At the ML-hybrid DFT (HSE06) level, TlK2PdF5 (P4/mbm) shows an estimated band-gap energy of 3.55 eV.

According to ML-DFT (r2SCAN), amorphous Si78Y16Al6 oxide (remark: a learned potential made the glass) has an energy of formation of -3.05 eV per atom.

According to ML-DFT (r2SCAN), Na$_6$CdSn$_{12}$Ge$_2$Te$_{16}$S$_3$ (P$\bar{1}$) has an enthalpy of formation of -0.49 eV per atom.

According to ML-DFT (r2SCAN), Sr$_3$B$_2$N$_4$ (Fd$\bar{3}$m) has an estimated band-gap energy of 2.50 eV.

At the ML-r2SCAN+rVV10 level, Rb$_2$Pt$_3$S$_4$ (Fmmm) shows an electron effective mass of 1.11 m₀.

According to ML-DFT (r2SCAN), Sn3Po4Br4 (P2/c) has an electronic contribution to the dielectric constant from r2SCAN of 9.8.

According to ML-r2SCAN+rVV10, SrIn2As2 (P2/m) has an estimated band-gap energy of 0.47 eV.

At the ML-r2SCAN+rVV10 level, Pb$_2$SeBr$_2$ (R$\bar{3}$m) shows an electron effective mass of 0.31 m₀.

At the ML-DFT (r2SCAN) level, GdOF (P4/nmm) (remark: without LO-TO splitting) shows a highest phonon wavenumber at q = 0 (without LO–TO splitting) of 518 cm⁻¹.

At the ML-DFT (r2SCAN) level, the (01-12) surface of Ba7RaP16O48 (R3) shows an ionization potential of 6.79 eV.

At the ML-DFT (r2SCAN) level, CaZnHf$_2$O$_6$(100) (C2/c) shows a surface formation energy of 0.75 J/m^2.

At the ML-DFT (r2SCAN) level, the (11-2) surface of Zn4Ta2O9 (C2/c) (from the bulk band edges) shows an ionization potential of 7.23 eV.